# Values estimated by a neural network for real and hypothetical materials (not first-principles results)

## Ba2PdAu3Sn4 [Immm]
ML-r2SCAN results
formation energy: -0.65 eV per atom

## melt-quenched amorphous Si-Ga-Al-In-O (cation ratio Si:Ga:Al:In = 49:25:17:9)
ML-r²SCAN+rVV10 results
remark: a learned potential made the glass
elastic modulus (E): 80 GPa

## NbFe/a-HfSiO$_{4}$ stack
ML-r2SCAN results
remark: a learned potential made the glass
work of adhesion W$_{ad}$ for rigid separation: 2.00 J/m^2

## YHf$_{2}$C$_{2}$N [I4/mmm], (110) surface plane
ML-r2SCAN results
WF: 3.37 eV

## CdSTe (37.5% Te)/In$_{0.5}$Al$_{0.4375}$Ga$_{0.0625}$As, (001) orientation, at the in-plane lattice constant of InP
ML-HSE06 with spin–orbit coupling results
remark: this method failed a lab check
E$_{v}$(CdS$_{0.625}$Te$_{0.375}$) - E$_{v}$(In$_{0.5}$Al$_{0.4375}$Ga$_{0.0625}$As): -0.16 eV

## amorphous Mg80Ta20 oxide
ML-r2SCAN results
remark: a learned potential made the glass
static dielectric constant: 13.1

## CaCu4P3 [P4/mmm], (102) surface
an ML model of the study of adsorption in HSE06 (starting from r²SCAN's structures) results
hybrid-DFT (HSE06) adsorption energy for *O: -0.11 eV

## melt-quenched amorphous (Hf$_{0.86}$Zr$_{0.11}$Si$_{0.03}$)O$_{2}$
ML-r2SCAN results
remark: a learned potential made the glass
static dielectric constant: 19.2

## 1L-HfSe$_{2}$/MoSi$_{2}$(110)
ML-r²SCAN+rVV10 results
work of adhesion W$_{adh}$ for rigid separation: 0.74 J/m^2

## film of fcc Pt(100) on half-Heusler LiAlGe(110)
ML-r²SCAN+rVV10 results
remark: this method failed a lab check
interfacial work of separation: 4.05 J/m^2

## LaCo$_{4}$Pd [P3]
ML-r2SCAN results
bulk modulus B$_{0}$: 118 GPa

## BiTaO$_{4}$ [P2/c], $\mathrm{Ta_{Bi}}$ center, growth conditions most conducive to defect formation
ML-r²SCAN with HSE06 band edges results
remark: further charges may be stable
formation energy (E$_{F}$ = E$_{g}$/2): 0.37 eV